# Surrogate-model predictions for materials that may not exist

Cl vacancy diffusion in monoclinic CsMn5Cl11 in No. 12 (ion charge: -1, path: the easiest) was studied in ML-HSE06 on a learned potential's paths, where its activation energy for migration equals 0.57 eV.